Machine-learning estimates, not calculations

GeS₂(001) [P2₁/c]/CeO₂(111) [Fm-3m] by ML-estimated r2SCAN+rVV10 => ideal work of separation 0.34 J m⁻²
TiN(100) [Fm-3m]/Ag₂SeO₄(001) [Fddd] by ML-estimated r2SCAN+rVV10 (remark: this method failed a lab check: work of separation) => ideal work of separation 1.49 J m⁻²
P21/c TaON(11-1) on P-3m1 SnS2(0001) by ML-estimated r2SCAN+rVV10 => ideal work of separation 0.31 J m⁻²
Pm-3m ThRh3(100) on P63/mmc Co(10-10) by ML-estimated r2SCAN+rVV10 => ideal work of separation 4.04 J m⁻²
PtGe(001) [Pnma]/Sr₃Sn₂O₇(100) [Cmcm] by ML-estimated r2SCAN+rVV10 (remark: this method failed a lab check: work of separation) => ideal work of separation 1.09 J m⁻²
Sr₂Nb₂O₇(010) [Cmc2₁]/Th₂N₂Te(103) [I4/mmm] by ML-estimated r2SCAN+rVV10 => ideal work of separation 0.89 J m⁻²
InP(110) [F-43m]/NaHoS₂(10-14) [R-3m] by ML-estimated r2SCAN+rVV10 => ideal work of separation 0.54 J m⁻²
Co₂MnGa(100) [Fm-3m]/TiAl(001) [P4/mmm] by ML-estimated r2SCAN+rVV10 => ideal work of separation 6.05 J m⁻²
Ta₂C(0001) [P-3m1]/ScTe(10-10) [P6₃/mmc] by ML-estimated r2SCAN+rVV10 => ideal work of separation 1.56 J m⁻²
CdZnTe₂(001) [P-4m2] [zincblende (100)]/BaO(100) [Fm-3m] by ML-estimated r2SCAN+rVV10 => ideal work of separation 0.68 J m⁻²
SnO₂(110) [P4₂/mnm]/ZrSe₂(0001) [P-3m1] by ML-estimated r2SCAN+rVV10 => ideal work of separation 0.32 J m⁻²
Cmcm CaAg(001) on Pbam Bi2Al4O9(010) by ML-estimated r2SCAN+rVV10 (remark: this method failed a lab check: work of separation) => ideal work of separation 0.98 J m⁻²